To the reader: each result here is what a machine-learned model estimates the named functional would give, not a calculation or measurement. Some random noise has been added.

The short answer is that the surrogate HSE06 binding energy of the complex (neutral defects, > 0 is attractive) for the lithium-antimony pair (Li<sub>i</sub>–Sb<sub>Mo</sub>) in 2H-molybdenum(IV) sulfide is 1.0 eV.
The short answer is that the surrogate HSE06 association energy (positive means attraction) for neutral pair from neutral constituents for the Mo-O pair (Mo$_\text{i}$–O$_\text{F}$) in fluorite CaF$_{2}$ is 6.4 eV.
The surrogate HSE06 data give the binding energy E_b (positive if bound) for neutral defects for Li on Zr's site next to P on Zr's site in monoclinic ZrO2 (P21/c) as about 5.1 eV.
Question: For a complex of Au at the Si position and Na in an interstitial position (Au_Si–Na_i) in 4H-SiC (P63mc), what is the E_b for neutral defects (> 0 is attractive) in surrogate HSE06? Answer: about 3.4 eV.
The entry for a P–Ru defect pair (P_Ca–Ru_i) in cubic CaF2 records the surrogate HSE06 E_b (neutral pair from neutral constituents, positive = bound) as 4.04 eV.
With exchange and correlation described by surrogate HSE06, the pair binding energy for neutral defects (isolated defects minus complex) for Na on Ti's site next to interstitial Ta in tetragonal SrTiO3 (I4/mcm) is 6.1 eV.
For reference, the surrogate HSE06 pairing energy for neutral defects (> 0 is attractive) for the B-F pair (B_Ga–F_P) in zinc-blende gallium(III) phosphide is 0.1 eV.
The surrogate HSE06 functional places the pairing energy (neutral defects, > 0 is attractive) for a vacancy of O next to Bi on Zr's site in ZrSiO4 (I41/amd) at 3.1 eV.
What does surrogate HSE06 give for the binding energy Eb (neutral defects, positive if bound) of a vacancy of S next to interstitial Al in 2H-WS2 (P63/mmc)? 1.8 eV.
What does surrogate HSE06 give for the binding energy (energy released when two neutral defects form a neutral pair) of the 1NN complex of an extra Nb atom on the monolayer with F occupying one S site in monolayer MoS2? about 2.7 eV.
Here the defect binding energy (pair and separate parts all uncharged, positive means bound) for one N atom in place of a host Mo atom as a nearest neighbour of the Ba_Te substitutional defect in monolayer MoTe2 is given by surrogate HSE06 as 1.9 eV.
Density functional theory with surrogate HSE06 puts the complex binding energy (neutral pair from neutral constituents, isolated defects minus complex) for a Va(Zn)-Sb(O) pair in monoclinic InGaZnO4 (P2/m, alloy in an ordered configuration) at 5.4 eV.
At the surrogate HSE06 level, the association energy for neutral pair from neutral constituents (positive if bound) for H substituting for N neighboring a Sc interstitial in c-boron nitride is 6.5 eV.
When an Al substitutional on Ga complexed with a La substitutional on Ga in monoclinic Ga2O3 is treated with surrogate HSE06, the binding energy (positive if they attract) (between neutral defects) is about 0.6 eV.
